Predictions of a model fitted to DFT (not calculations).

With ML-r²SCAN with HSE06's shift, we obtain for a-Ge$_{0.44}$Hf$_{0.3}$Ta$_{0.26}$O$_{2.13}$ (remark: a learned potential made the glass; this method failed a lab check) an estimated E$_{Tauc}$ of 5.05 eV.
Calculations on a-Ge$_{0.75}$Sr$_{0.25}$O$_{1.75}$ with ML-r²SCAN with HSE06's shift (remark: a learned potential made the glass; this method failed a lab check) yield an estimated E$_{Tauc}$ of 4.38 eV.
Calculations on a-Zr$_{0.48}$Hf$_{0.19}$La$_{0.18}$Ti$_{0.15}$O$_{1.91}$ with ML-r²SCAN with HSE06's shift (remark: a learned potential made the glass; this method failed a lab check) yield an estimated E$_{Tauc}$ of 4.56 eV.
Calculations on a-Mg$_{0.41}$Al$_{0.27}$K$_{0.18}$Si$_{0.14}$O$_{1.185}$ with ML-r²SCAN with HSE06's shift (remark: a learned potential made the glass; this method failed a lab check) yield an estimated E$_{Tauc}$ of 4.88 eV.
Calculations on a-In$_{0.81}$Si$_{0.13}$Bi$_{0.06}$O$_{1.565}$ with ML-r²SCAN with HSE06's shift (remark: a learned potential made the glass; this method failed a lab check) yield an estimated E$_{Tauc}$ of 2.50 eV.
With ML-r²SCAN with HSE06's shift, we obtain for amorphous Si37K32Al16Co15 oxide (remark: a learned potential made the glass; this method failed a lab check) an estimated E$_{Tauc}$ of 4.67 eV.
Calculations on a-ZrSrScO$_{x}$N$_{y}$ (Zr:Sr:Sc = 76:17:7, O:N = 50:50) with ML-r²SCAN with HSE06's shift (remark: a learned potential made the glass; this method failed a lab check) yield an estimated E$_{Tauc}$ of 3.03 eV.
Calculations on amorphous La85Al11Si4 oxynitride with 43% N with ML-r²SCAN with HSE06's shift (remark: a learned potential made the glass; this method failed a lab check) yield an estimated E$_{Tauc}$ of 2.89 eV.
Calculations on a-La$_{0.68}$In$_{0.32}$O$_{1.5}$ with ML-r²SCAN with HSE06's shift (remark: a learned potential made the glass; this method failed a lab check) yield an estimated E$_{Tauc}$ of 3.88 eV.
Calculations on a-Al$_{0.14}$S$_{0.86}$ with ML-r²SCAN with HSE06's shift (remark: a learned potential made the glass; this method failed a lab check) yield an estimated E$_{Tauc}$ of 2.28 eV.
With ML-r²SCAN with HSE06's shift, we obtain for a-Nb$_{0.2}$Te$_{0.74}$Se$_{0.06}$ (remark: a learned potential made the glass; this method failed a lab check) an estimated E$_{Tauc}$ of 0.87 eV.
Calculations on a-Ga$_{0.34}$As$_{0.21}$Te$_{0.31}$S$_{0.14}$ with ML-r²SCAN with HSE06's shift (remark: a learned potential made the glass; this method failed a lab check) yield an estimated E$_{Tauc}$ of 1.06 eV.
Calculations on a-Si$_{0.65}$B$_{0.2}$Al$_{0.09}$Mg$_{0.06}$O$_{1.795}$ with ML-r²SCAN with HSE06's shift (remark: a learned potential made the glass; this method failed a lab check) yield an estimated E$_{Tauc}$ of 7.37 eV.
With ML-r²SCAN with HSE06's shift, we obtain for a-Al$_{0.48}$Ge$_{0.31}$La$_{0.21}$O$_{1.655}$ (remark: a learned potential made the glass; this method failed a lab check) an estimated E$_{Tauc}$ of 5.42 eV.
With ML-r²SCAN with HSE06's shift, we obtain for a-Al$_{0.53}$Y$_{0.24}$Si$_{0.23}$O$_{1.615}$ (remark: a learned potential made the glass; this method failed a lab check) an estimated E$_{Tauc}$ of 6.13 eV.
Calculations on a-Ge$_{0.23}$Sb$_{0.19}$Se$_{0.26}$S$_{0.32}$ with ML-r²SCAN with HSE06's shift (remark: a learned potential made the glass; this method failed a lab check) yield an estimated E$_{Tauc}$ of 1.67 eV.
Calculations on a-P$_{0.06}$Te$_{0.94}$ with ML-r²SCAN with HSE06's shift (remark: a learned potential made the glass; this method failed a lab check) yield an estimated E$_{Tauc}$ of 0.45 eV.
Calculations on amorphous Si57B30Co13 oxide with ML-r²SCAN with HSE06's shift (remark: a learned potential made the glass; this method failed a lab check) yield an estimated E$_{Tauc}$ of 5.43 eV.
Calculations on a-Ge$_{0.46}$Sb$_{0.24}$Te$_{0.08}$S$_{0.22}$ with ML-r²SCAN with HSE06's shift (remark: a learned potential made the glass; this method failed a lab check) yield an estimated E$_{Tauc}$ of 0.36 eV.
With ML-r²SCAN with HSE06's shift, we obtain for amorphous Fe75Al18La7 oxide (remark: a learned potential made the glass; this method failed a lab check) an estimated E$_{Tauc}$ of 4.01 eV.
With ML-r²SCAN with HSE06's shift, we obtain for a-Sn$_{0.2}$Si$_{0.06}$Te$_{0.35}$Se$_{0.39}$ (remark: a learned potential made the glass; this method failed a lab check) an estimated E$_{Tauc}$ of 0.69 eV.
With ML-r²SCAN with HSE06's shift, we obtain for amorphous Ge6Se43Te51 (remark: a learned potential made the glass; this method failed a lab check) an estimated E$_{Tauc}$ of 0.74 eV.
Calculations on amorphous Al37Si25Sr21Y17 oxide with ML-r²SCAN with HSE06's shift (remark: a learned potential made the glass; this method failed a lab check) yield an estimated E$_{Tauc}$ of 5.94 eV.
With ML-r²SCAN with HSE06's shift, we obtain for amorphous Mo84Pb16 oxynitride with 59% N (remark: a learned potential made the glass; this method failed a lab check) an estimated E$_{Tauc}$ of 2.72 eV.